Estimates for ideal, clean interfaces

Calculations on the β-W (110)/orthorhombic palladium monogermanide (111) interface with ML-predicted r2SCAN+rVV10 yield a W_sep of 3.85 J m⁻².
With ML-predicted r2SCAN+rVV10, we obtain for the cubic Cu3Au (111)/cubic calcium (111) interface a W_sep of 2.34 J m⁻².
With ML-predicted r2SCAN+rVV10, we obtain for the tetragonal Ti5Si4 (100)/rhombohedral arsenic (0001) interface a W_sep of 1.96 J m⁻².
With ML-predicted r2SCAN+rVV10, we obtain for the trigonal magnesium bromide (0001)/tetragonal RbAgO (110) interface a W_sep of 0.25 J m⁻².
Calculations on the hexagonal cadmium (10-10)/hexagonal hafnium diboride (10-11) interface with ML-predicted r2SCAN+rVV10 yield a W_sep of 1.94 J m⁻².
With ML-predicted r2SCAN+rVV10, we obtain for the cubic PtSn2 (110)/B2 HoMg (110) interface a W_sep of 2.36 J m⁻².
Calculations on P63/mmc Sr(0001) on C2/c YNbO4(010) with ML-predicted r2SCAN+rVV10 (remark: this method failed a lab check: work of separation) yield a W_sep of 0.85 J m⁻².
Calculations on the tetragonal Hf5Te4 (110)/chalcopyrite silver gallium telluride (110) interface with ML-predicted r2SCAN+rVV10 (remark: this method failed a lab check: work of separation) yield a W_sep of 0.7 J m⁻².
With ML-predicted r2SCAN+rVV10, we obtain for the cubic YPd3 (110)/L12 NbIr3 (100) interface a W_sep of 4.26 J m⁻².
Calculations on the orthorhombic niobium monoboride (010)/β-Ag2MoO4 (110) interface with ML-predicted r2SCAN+rVV10 (remark: this method failed a lab check: work of separation) yield a W_sep of 3.14 J m⁻².
With ML-predicted r2SCAN+rVV10, we obtain for the wurtz-stannite AgCd2GaS4 (100)/trigonal bismuth phosphate (10-10) interface a W_sep of 0.86 J m⁻².
With ML-predicted r2SCAN+rVV10, we obtain for the tetragonal dizirconium silicide (101)/orthorhombic Ru4Si3 (001) interface a W_sep of 3.9 J m⁻².